Output of a DFT surrogate (not first-principles results).

With ML-r2SCAN+rVV10 with HSE06 band edges, we obtain for In-site Mg (Mg$_{In}$) in InAsS$_4$ in I$\bar{4}$ (in the growth that favours it most) (remark: further charges may be stable) a defect formation enthalpy with the Fermi energy at midgap of 0.51 eV.
Calculations on glassy Zr$_{0.51}$Bi$_{0.42}$Ta$_{0.07}$O$_x$ with ML-r2SCAN with HSE06's shift (remark: a learned potential made the glass; this method failed a lab check) yield an estimated optical gap E$_{opt}$ from Tauc extrapolation of 3.75 eV.
Calculations on a (001) slab of Nb$_4$V$_2$C$_3$P$_3$ in C2/c with ML-r²SCAN yield a γ$_{surf}$ of 1.89 J/m2.
With ML-r2SCAN+rVV10 with HSE06 band edges, we obtain for Hf-site Pm (Pm$_{Hf}$) in hafnium disulfide in P6$_3$/mmc (remark: further charges may be stable; 4f levels left out) a charge-state transition level (0/-) referenced to the VBM of 0.13 eV.
With ML-HSE06, we obtain for a Pb-on-Na antisite defect (Pb$_{Na}$) in sodium orthoplumbate in P$\bar{1}$ (remark: further charges may be stable) a charge-state transition level (+/0) referenced to the VBM of 2.71 eV.
Calculations on Ag$_3$Mo/hafnium oxide with ML-r²SCAN (remark: a learned potential made the glass) yield a rigid work of separation of 0.72 J/m2.
Calculations on glassy Hf–Te–Se (27 at.% Hf, 28 at.% Te and 45 at.% Se) with ML-r2SCAN with HSE06's shift (remark: a learned potential made the glass; this method failed a lab check) yield an estimated optical gap E$_{opt}$ from Tauc extrapolation of 1.51 eV.
With ML-r²SCAN, we obtain for MnSi3C5N5 in P21/c a hole effective mass m$_p$* of 6.8 mₑ.
With ML-r²SCAN, we obtain for NaH2C5S4 in C2/c (at 300 K) a phonon thermal conductivity of the isotopically pure crystal of 0.89 W/m·K.
Calculations on glassy aluminum gallium oxide (Ga/(Al+Ga) = 0.08) with ML-r²SCAN (remark: a learned potential made the glass) yield a static dielectric constant of 8.8.
With ML-r2SCAN with HSE06 band edges, we obtain for the V$_3$B$_2$/zinc telluride (001) interface (remark: this method failed a lab check) an n-type Schottky barrier of 1.32 eV.
With ML-r²SCAN, we obtain for the (210) surface of RbGeH3 in Pnma an IP of 4.56 eV.
With ML-r²SCAN, we obtain for Rb$_2$Cr$_2$S$_7$ in C2/c a K$_0$ of 14.4 GPa.
With ML-r²SCAN, we obtain for Fe as a dilute alloying solute in body-centered cubic niobium an E$_{sol}$ relative to the pure solute element of 0.38 eV.
With ML-r²SCAN, we obtain for Na3AgRu2O6 in C2/m an estimated bandgap energy of 0.34 eV.
With ML-r2SCAN+rVV10, we obtain for Fm-3m DyH2(111) on P-4m2 Ga2AsP(100) [zincblende (110)] (remark: this method failed a lab check) an ideal work of separation of 1.53 J/m2.
With an ML model of a dielectric-dependent hybrid with spin–orbit coupling, we obtain for sodium tantalate/SrTi$_{0.75}$Ge$_{0.25}$O$_3$, (001) orientation, at the in-plane lattice constant of GdScO$_3$ (remark: this method failed a lab check) a conduction-band offset (SrTi$_{0.75}$Ge$_{0.25}$O$_3$ minus NaTaO$_3$) of -0.22 eV.
Calculations on Pm-3m Ca3SnO(110) on R-3m Bi2Se3(0001) with ML-r2SCAN+rVV10 with HSE06 band edges yield a valence-band offset (Ca$_3$SnO minus Bi$_2$Se$_3$) of 1.48 eV.
With ML-r2SCAN with HSE06 band edges, we obtain for S-site F (F$_{S}$) in Cu$_2$MgSiSeS$_3$ in Cm (in the growth that favours it most) (remark: further charges may be stable) a defect formation enthalpy with the Fermi energy at midgap of 2.18 eV.
With ML-r2SCAN+rVV10 with HSE06 band edges, we obtain for F-43m GaP(110) on P-4m2 InGaP2(112) [zincblende (110)] a valence-band offset (GaP minus InGaP$_2$) of -0.15 eV.
Calculations on RbYPb$_3$I$_4$Cl$_4$ in C2/m with ML-HSE06 yield an estimated bandgap energy of 2.70 eV.
With ML-r2SCAN+rVV10, we obtain for ZnAlBiTe in R3m (at 300 K) a phonon thermal conductivity of the isotopically pure crystal of 12.1 W/m·K.
With ML-r²SCAN, we obtain for the (110) surface of BAs in F-43m a COOH adsorption energy (r2SCAN) of -1.10 eV.
With ML-r²SCAN, we obtain for the (110) surface of YHfTi2Ta3N10 in Cm an IP of 5.22 eV.